Estimated by a model fitted to DFT

Within surrogate r2SCAN+rVV10, P-3m1 HfS2(0001) on Fm-3m Rb2TeCl6(111) is found to have a work of separation of 0.23 J/m².